Machine-learning estimates:

ML-r2SCAN with HSE06 band edges predicts that the H interstitial in CrSO4 (C2/c) (remark: further charges may be stable) has a charge-state transition level (+/0) referenced to the VBM of 1.50 eV.
ML-r2SCAN+rVV10 with HSE06 band edges gives Mg-site Mn in ordered Hg0.75Mg0.25S (I-42m) (remark: further charges may be stable) a charge-state transition level (+/0) referenced to the VBM of 0.42 eV.
ML-r2SCAN with HSE06 band edges gives a missing O atom in CaLa2IrO6 (P2_1/c) (remark: further charges may be stable) a charge-state transition level (+/0) referenced to the VBM of 0.99 eV.
ML-r2SCAN+rVV10 with HSE06 band edges gives Pb-site Ca in lead telluride (PbTe) (Fm-3m) (remark: further charges may be stable) a charge-state transition level (+/0) referenced to the VBM of 0.01 eV.
ML-DFT-HSE06 gives a missing O atom in Li6Ca6TiO12 (P3m1) (remark: further charges may be stable) a charge-state transition level (+/0) referenced to the VBM of 1.27 eV.
ML-DD-RSH-CAM predicts that Si-site Co in ordered MgSiAs0.5P1.5 (C2) (remark: further charges may be stable) has a charge-state transition level (+/0) referenced to the VBM of 0.31 eV.
ML-DFT-HSE06 predicts that Hf-site Nb in SrHf2Te2S3 (I-42m) (remark: further charges may be stable) has a charge-state transition level (+/0) referenced to the VBM of 0.49 eV.
ML-r2SCAN with HSE06 band edges gives Zn-site vanadium in HgZn2S3 (Fdd2) (remark: further charges may be stable) a charge-state transition level (+/0) referenced to the VBM of 1.86 eV.
ML-r2SCAN with HSE06 band edges gives N vacancy in Mg8Ga5N10Br (Imma) (remark: further charges may be stable) a charge-state transition level (+/0) referenced to the VBM of 2.56 eV.
ML-r2SCAN with HSE06 band edges predicts that S on O's site in BaBPO5 (P3221) (remark: further charges may be stable) has a charge-state transition level (+/0) referenced to the VBM of 1.26 eV.
ML-DFT-HSE06 gives Zr on In's site in Bi3InSn2Se8 (C2/m) (remark: further charges may be stable) a charge-state transition level (+/0) referenced to the VBM of 0.65 eV.
ML-DFT-HSE06 predicts that Sn-site Sb in kesterite AgCuZnSnSe4 (remark: further charges may be stable) has a charge-state transition level (+/0) referenced to the VBM of 0.49 eV.